BiLiHPO3 in C2, #5 by ML-r2SCAN+rVV10 and r2SCAN => elastic tensor component C44 18.0 GPa
SnCoAlPd in I-4m2, #119 by ML-DFT-r2SCAN => reflectance at 550 nm 51.2 %